formula  symmetry  case  theory  depth ΔE of the deepest defect level from the closer of E_c and E_v [eV]
IrNaSe2  R-3m, no. 166  fluorine at an interstitial site  ML-r2SCAN+rVV10, against HSE06's band edges  0.49
GdBiO3  R3c  interstitial H  ML-r2SCAN, against HSE06's band edges  1.30
SrSb2  Pna2_1, no. 33  substitutional vanadium impurity at the antimony site  ML-r2SCAN, against HSE06's band edges  0.263
LuNb3O9  P21/m  interstitial O  ML-r2SCAN, against HSE06's band edges  1.95
Ga2MgS4  Fd-3m, no. 227  hydrogen at an interstitial site  ML-r2SCAN, against HSE06's band edges  0.52
Cs4P4Se5S5  Cc, no. 9  substitutional silicon impurity at the phosphorus site  ML-r2SCAN+rVV10, against HSE06's band edges  1.09
ZnSe  P6_3mc, no. 186  substitutional phosphorus impurity at the selenium site  ML-r2SCAN, against HSE06's band edges  0.50
ZnMgSeS  C2/m, no. 12  substitutional bismuth impurity at the sulfur site  ML-r2SCAN, against HSE06's band edges  1.32
MoIn6O12  R-3, no. 148  substitutional nickel impurity at the indium site  ML-r2SCAN, against HSE06's band edges  1.75
zinc-blende MgO  -  substitutional manganese impurity at the magnesium site  ML-r2SCAN, against HSE06's band edges  1.58
Bi2Zn  P4_32_12, no. 96  boron at an interstitial site  ML-r2SCAN, against HSE06's band edges  0.313
WSe2  P6_3/mmc, no. 194  substitutional hafnium impurity at the tungsten site  ML-r2SCAN+rVV10, against HSE06's band edges  0.49
olivine-type Al2BeO4  -  chlorine at an interstitial site  ML-r2SCAN, against HSE06's band edges  3.62
InP  P6_3mc, no. 186  gold at an interstitial site  ML-r2SCAN+rVV10, against HSE06's band edges  0.270
Rb2SrSe2  R-3m  interstitial Al  ML-r2SCAN, against HSE06's band edges  1.21
Mo2Zn3O9  P2_1/m, no. 11  iron at an interstitial site  ML-r2SCAN, against HSE06's band edges  1.94
SiC  P6_3mc, no. 186  substitutional antimony impurity at the silicon site  ML-r2SCAN, against HSE06's band edges  0.51
CuAg2PS4  I-4, no. 82  nickel at an interstitial site  ML-r2SCAN, against HSE06's band edges  0.91
Th3Hf3CeO14  P2_1/c, no. 14  substitutional lead impurity at the hafnium site  ML-r2SCAN, against HSE06's band edges  1.35
Cu2HgSiTe2S2  C2  interstitial Ni  ML-r2SCAN, against HSE06's band edges  0.332
Bi3Se5O14F  P2_1, no. 4  substitutional antimony impurity at the selenium site  ML-r2SCAN, against HSE06's band edges  1.77
Be3ZnSe4  Pmn2_1, no. 31  substitutional carbon impurity at the selenium site  ML-r2SCAN, against HSE06's band edges  0.96
TiNa8As4  Fd-3m, no. 227  hydrogen at an interstitial site  ML-r2SCAN, against HSE06's band edges  0.73
NbGaBa2O6  P6_3/mmc, no. 194  substitutional potassium impurity at the barium site  ML-r2SCAN, against HSE06's band edges  0.59